compound & theory & remark & valence band offset ΔEv (positive if lower in the second layer) [eV] \\
\hline
In₀.₀₆₂₅Al₀.₇₅Ga₀.₁₈₇₅As₀.₇₅P₀.₂₅–Al₀.₅Ga₀.₅As₀.₈₁₂₅P₀.₁₈₇₅ heterointerface, coherently strained to (001)-oriented GaAs & ML-HSE06 + SOC & this method failed a lab check & -0.17 \\
Si₀.₀₉₃₇₅Ge₀.₉₀₆₂₅–aluminum arsenide heterointerface, coherently strained to (001)-oriented InP & ML-HSE06 + SOC & this method failed a lab check & 1.10 \\
GaAs₀.₆₈₇₅Sb₀.₃₁₂₅–In₀.₁₈₇₅Al₀.₈₁₂₅As₀.₇₅Sb₀.₂₅ heterointerface, coherently strained to (001)-oriented In₀.₉₁₂₅Al₀.₀₈₇₅As & ML-HSE06 + SOC & this method failed a lab check & 0.48 \\
In₀.₅Al₀.₄₃₇₅Ga₀.₀₆₂₅As₀.₈₇₅Sb₀.₁₂₅–GaAs₀.₄₃₇₅Sb₀.₅₆₂₅ heterointerface, coherently strained to (001)-oriented InP & ML-HSE06 + SOC & this method failed a lab check & -0.50 \\
In₀.₂₅Ga₀.₇₅Sb–In₀.₁₈₇₅Ga₀.₈₁₂₅As₀.₄₃₇₅Sb₀.₅₆₂₅ heterointerface, coherently strained to (110)-oriented InSb & ML-HSE06 + SOC & this method failed a lab check & 0.00 \\
InAs₀.₇₅P₀.₀₆₂₅Sb₀.₁₈₇₅–magnesium telluride heterointerface, coherently strained to (001)-oriented CdSe & ML-HSE06 + SOC & this method failed a lab check & 0.89 \\
AlSb/CdS0.375Se0.375Te0.25 on GaSb(110) & ML-HSE06 + SOC & this method failed a lab check & 1.04 \\
In₀.₈₁₂₅Al₀.₁₈₇₅Sb–In₀.₂₅Ga₀.₇₅P heterointerface, coherently strained to (001)-oriented GaSb & ML-HSE06 + SOC & this method failed a lab check & 0.68 \\
gallium antimonide–CdSe₀.₆₈₇₅Te₀.₃₁₂₅ heterointerface, coherently strained to (001)-oriented MgS₀.₃₁₂₅Te₀.₆₈₇₅ & ML-HSE06 + SOC & this method failed a lab check & 1.09 \\
In0.5625Ga0.4375As/AlAs0.8125P0.1875 on GaAs(001) & ML-HSE06 + SOC & this method failed a lab check & 0.84 \\
Zn₀.₈₁₂₅Mg₀.₁₈₇₅Se–Al₀.₁₈₇₅Ga₀.₈₁₂₅P heterointerface, coherently strained to (001)-oriented GaP & ML-HSE06 + SOC & this method failed a lab check & -0.28 \\
AlAs0.3125Sb0.6875/GaAs0.1875Sb0.8125 on InAs(001) & ML-HSE06 + SOC & this method failed a lab check & -0.52 \\
gallium antimonide–In₀.₅Al₀.₃₇₅Ga₀.₁₂₅As heterointerface, coherently strained to (110)-oriented GaSb & ML-HSE06 + SOC & this method failed a lab check & 0.67 \\
InAs0.125P0.75Sb0.125/AlAs0.875Sb0.125 on InP(001) & ML-HSE06 + SOC & this method failed a lab check & 0.22 \\
In0.1875Al0.125Ga0.6875As/AlAs on GaAs(001) & ML-HSE06 + SOC & this method failed a lab check & 0.59 \\
Al0.6875Ga0.3125As0.4375P0.5625/GaAs0.75P0.25 on AlAs0.5625P0.4375(001) & ML-HSE06 + SOC & this method failed a lab check & -0.56 \\
In0.375Ga0.625As0.8125Sb0.1875/Zn0.375Mg0.625Se0.875Te0.125 on InP(001) & ML-HSE06 + SOC & this method failed a lab check & 1.36 \\
AlAs0.0625P0.9375/GaAs0.8125Sb0.1875 on In0.5625Ga0.4375P(110) & ML-HSE06 + SOC & this method failed a lab check & -1.15 \\
Al₀.₃₇₅Ga₀.₆₂₅N–In₀.₁₂₅Al₀.₆₈₇₅Ga₀.₁₈₇₅N heterointerface, coherently strained to (0001)-oriented Al₀.₉₃₇₅Ga₀.₀₆₂₅N & ML-HSE06 + SOC & this method failed a lab check & 0.00 \\
In₀.₅Ga₀.₅As–In₀.₃₁₂₅Ga₀.₆₈₇₅As₀.₉₃₇₅Sb₀.₀₆₂₅ heterointerface, coherently strained to (001)-oriented In₀.₆₂₅Ga₀.₃₇₅P & ML-HSE06 + SOC & this method failed a lab check & -0.06 \\
In₀.₈₁₂₅Ga₀.₁₈₇₅As–Cd₀.₃₁₂₅Mg₀.₆₈₇₅Te heterointerface, coherently strained to (110)-oriented MgSe₀.₁₈₇₅Te₀.₈₁₂₅ & ML-HSE06 + SOC & this method failed a lab check & 0.70 \\
Al0.6875Ga0.3125P0.0625Sb0.9375/In0.0625Ga0.9375As0.125Sb0.875 on Al0.8125Ga0.1875Sb(001) & ML-HSE06 + SOC & this method failed a lab check & -0.34 \\
Zn₀.₆₈₇₅Mg₀.₃₁₂₅S–gallium antimonide heterointerface, coherently strained to (001)-oriented GaSb & ML-HSE06 + SOC & this method failed a lab check & -1.77 \\
In0.5Ga0.5P/MgS on GaAs(001) & ML-HSE06 + SOC & this method failed a lab check & 2.09 \\
Zn₀.₆₂₅Mg₀.₃₇₅S₀.₉₃₇₅Te₀.₀₆₂₅–Zn₀.₇₅Mg₀.₂₅S₀.₂₅Se₀.₇₅ heterointerface, coherently strained to (001)-oriented InAs & ML-HSE06 + SOC & this method failed a lab check & -0.07 \\
Si₀.₃₁₂₅Ge₀.₆₈₇₅–Si₀.₇₁₈₇₅Ge₀.₂₈₁₂₅ heterointerface, coherently strained to (001)-oriented GaAs & ML-HSE06 + SOC & this method failed a lab check & 0.23 \\
In₀.₅₆₂₅Al₀.₀₆₂₅Ga₀.₃₇₅P–Al₀.₄₃₇₅Ga₀.₅₆₂₅As₀.₅₆₂₅P₀.₄₃₇₅ heterointerface, coherently strained to (001)-oriented GaAs & ML-HSE06 + SOC & this method failed a lab check & -0.11 \\
Al₀.₁₈₇₅Ga₀.₈₁₂₅Sb–Al₀.₈₇₅Ga₀.₁₂₅Sb heterointerface, coherently strained to (001)-oriented GaSb & ML-HSE06 + SOC & this method failed a lab check & 0.31 \\
Al₀.₅Ga₀.₅Sb–aluminum arsenide heterointerface, coherently strained to (001)-oriented Si₀.₇₅Ge₀.₂₅ & ML-HSE06 + SOC & this method failed a lab check & 1.53 \\
Zn₀.₀₆₂₅Cd₀.₉₃₇₅Te–Hg₀.₅₆₂₅Cd₀.₄₃₇₅Te heterointerface, coherently strained to (001)-oriented Zn₀.₂₅Mg₀.₇₅Te & ML-HSE06 + SOC & this method failed a lab check & -0.29 \\
In₀.₀₆₂₅Ga₀.₉₃₇₅As₀.₈₁₂₅Sb₀.₁₈₇₅–indium arsenide heterointerface, coherently strained to (001)-oriented GaSb & ML-HSE06 + SOC & this method failed a lab check & 0.40 \\
In₀.₃₁₂₅Al₀.₁₂₅Ga₀.₅₆₂₅N–In₀.₁₈₇₅Ga₀.₈₁₂₅N heterointerface, coherently strained to (101̄0)-oriented GaN & ML-HSE06 + SOC & this method failed a lab check & 0.03 \\